Surrogate-model predictions

- CdTe (111)B (F-43m) on top of SrMg2Sb2 (0001) (P-3m1): ML-estimated r2SCAN+rVV10 work of separation 0.8 J/m²
- CoAl (110) in contact with VN (110): ML-estimated r2SCAN+rVV10 (remark: this method has passed no lab check, and failed one on pairs that react) work of separation 3.6 J/m²
- CoSn2 (110) (I4/mcm) on top of HfW2 (110) (Fd-3m): ML-estimated r2SCAN+rVV10 work of separation 4.1 J/m²
- Pa-3 CuS2(100) on P63/mcm Zr5Si3(10-10): ML-estimated r2SCAN+rVV10 work of separation 4.2 J/m²
- RhTe (10-10) (P6_3/mmc) on top of BaZrO3 (100) (Pm-3m): ML-estimated r2SCAN+rVV10 (remark: this method failed a lab check: work of separation) work of separation 0.4 J/m²
- MgO (100) (Fm-3m) on top of SrAu2O4 (100) (I4_1/a): ML-estimated r2SCAN+rVV10 work of separation 1 J/m²
- HfC (100) (Fm-3m) on top of Th (111) (Fm-3m): ML-estimated r2SCAN+rVV10 work of separation 2.5 J/m²
- ScSe (100) (Fm-3m) on top of Mn2Au (001) (I4/mmm): ML-estimated r2SCAN+rVV10 work of separation 1.6 J/m²
- Ru (0001) in contact with Si2N2O (010): ML-estimated r2SCAN+rVV10 (remark: this method failed its lab check) work of separation 2.6 J/m²
- TiAl (110) (P4/mmm) on top of MgTa2O6 (100) (P4_2/mnm): ML-estimated r2SCAN+rVV10 (remark: this method failed a lab check: work of separation) work of separation 1.5 J/m²
- Pm-3m Ti3InN(110) on Fd-3m ZnAl2O4(110): ML-estimated r2SCAN+rVV10 (remark: this method failed a lab check: work of separation) work of separation 3 J/m²
- R-3c LaAlO3(01-12) on P-31m BaSb2O6(10-12): ML-estimated r2SCAN+rVV10 work of separation 2.3 J/m²
- LaGa2 (10-11) (P6/mmm) on top of NbSe2 (0001) (P6_3/mmc): ML-estimated r2SCAN+rVV10 work of separation 1.4 J/m²
- CuS2 (100) (Pa-3) on top of InP (100) (F-43m): ML-estimated r2SCAN+rVV10 (remark: this method failed a lab check: work of separation) work of separation 1.7 J/m²
- P-6m2 NbN(10-10) on Ccce AuSn4(110): ML-estimated r2SCAN+rVV10 work of separation 1.2 J/m²
- Sn (100) (I4_1/amd) on top of Bi2Te2Se (0001) (R-3m): ML-estimated r2SCAN+rVV10 (remark: this method failed a lab check: work of separation) work of separation 0.4 J/m²
- MnSb (10-10) (P6_3/mmc) on top of ScAlN2 (110) (Pmc2_1) [wurtzite (10-10)]: ML-estimated r2SCAN+rVV10 (remark: this method failed a lab check: work of separation) work of separation 1.2 J/m²
- Co2FeGa (100) (Fm-3m) on top of Pt2Si3 (0001) (P6_3/mmc): ML-estimated r2SCAN+rVV10 work of separation 3.5 J/m²
- WSi2 (001) (I4/mmm) on top of MnSb (10-10) (P6_3/mmc): ML-estimated r2SCAN+rVV10 work of separation 1.8 J/m²
- Pm-3n Nb3Te(110) on P63/mmc K3Bi(0001): ML-estimated r2SCAN+rVV10 (remark: this method failed a lab check: work of separation) work of separation 0.9 J/m²
- Pnma MoO3(100) on F-43m AgI(110): ML-estimated r2SCAN+rVV10 work of separation 0.2 J/m²
- Os(0001) on Mo-ended SrMoO3(001) (cubic perovskite structure): ML-estimated r2SCAN+rVV10 (remark: this method has passed no lab check, and failed one on pairs that react) work of separation 2.9 J/m²
- Nb2Se3 (10-1) (P2_1/m) on top of In (001) (I4/mmm): ML-estimated r2SCAN+rVV10 work of separation 0.6 J/m²
- BeTe (100) (F-43m) on top of Bi2TeO5 (100) (Aem2): ML-estimated r2SCAN+rVV10 work of separation 1 J/m²
- RbN3 (001) (I4/mcm) on top of BaS (100) (Fm-3m): ML-estimated r2SCAN+rVV10 work of separation 0.4 J/m²
- TiW (110) (Fd-3m) [bcc (110)] on top of Cu2S (100) (P4_32_12): ML-estimated r2SCAN+rVV10 (remark: this method failed a lab check: work of separation) work of separation 2.6 J/m²
- Co (10-11) (P6_3/mmc) on top of Ni3Si (110) (Pm-3m): ML-estimated r2SCAN+rVV10 work of separation 4.4 J/m²
- P63/mmc NbSe2(0001) on P-62m NaO(0001): ML-estimated r2SCAN+rVV10 (remark: this method failed a lab check: work of separation) work of separation 0.7 J/m²
- NiSi2 (111) (Fm-3m) on top of Pt2Si (100) (I4/mmm): ML-estimated r2SCAN+rVV10 work of separation 2.7 J/m²
- ZrRu (111) (Pm-3m) on top of Ni2Ge (100) (Pnma): ML-estimated r2SCAN+rVV10 work of separation 4 J/m²
- P6/mmm LaCu2(10-11) on Pnma PbBr2(001): ML-estimated r2SCAN+rVV10 (remark: this method failed a lab check: work of separation) work of separation 1.1 J/m²
- RbSmS2 (10-14) (R-3m) on top of NbFeSb (110) (F-43m): ML-estimated r2SCAN+rVV10 work of separation 1.2 J/m²